Machine-learning estimates, not calculations

Pm-3n V3Si(110) on F-43m SiGe(110); ML-r²SCAN+rVV10 (remark: this method failed a lab check: work of separation); work of separation 4.49 J/m²
Cc Cu2SiSe3(010) on P21/c Ca3WO6(010); ML-r²SCAN+rVV10; work of separation 1.46 J/m²
P6422 TaSi2(10-10) on R-3m PdCoO2(0001); ML-r²SCAN+rVV10; work of separation 5.07 J/m²
Bi(01-12) on top of ZnF2(101); ML-r²SCAN+rVV10 (remark: this method failed a lab check: work of separation); work of separation 0.34 J/m²
Pd7Se4(010) on top of AlB2-type YSi2(10-10); ML-r²SCAN+rVV10; work of separation 2.73 J/m²
Zr3Al3C5(0001) on top of LiOH(001); ML-r²SCAN+rVV10 (remark: this method failed a lab check: work of separation); work of separation 0.81 J/m²
film of CuAu(101) on MnP-type PtSi(210); ML-r²SCAN+rVV10 (remark: this method has passed no lab check, and failed one on pairs that react); work of separation 2.36 J/m²
MnPd(001) on top of Pt2Si3(10-10); ML-r²SCAN+rVV10; work of separation 3.31 J/m²